Machine-learning estimates, not calculations

formula  theory  remark  work of separation W_sep [J/m2]
Pd3Te2 (010) on top of Ba2PbO4 (001)  estimated r²SCAN+rVV10  this method failed a lab check: work of separation  0.96